Estimates, from a fitted model

For each compound: ML-estimated work function [electronvolts]; ML-estimated energy of formation [eV/atom]; ML-estimated highest optical phonon frequency [cm⁻¹]; ML-estimated thermal conductivity [W/(m K)]; ML-estimated bulk modulus [GPa]
BaAgTeF 4.6, -2.1, 230, 1.09, 46